Values estimated by a neural network for real and hypothetical materials.

With ML-DFT-r2SCAN, we obtain for a neutral Al vacancy in NiAl in P1 (Al-rich) a formation energy of 2.62 eV.

Calculations on a neutral Al-site vacancy (VAl) in Al1 Ir1 Mg1 Ru1 in P4/mmm (μ_Al at the Al-rich limit) with ML-DFT-r2SCAN yield a formation energy of 4.30 eV.

Calculations on a neutral N-site vacancy (VN) in Al2 Hf7 N9 in Fm$\bar{3}$m (μ_N at the N-rich limit) with ML-DFT-PBEsol yield a formation energy of 2.10 eV.

Calculations on a neutral Al-site vacancy (VAl) in Al1 Au1 S2 in I$\bar{4}$2d (μ_Al at the Al-rich limit) with ML-DFT-r2SCAN yield a formation energy of 4.80 eV.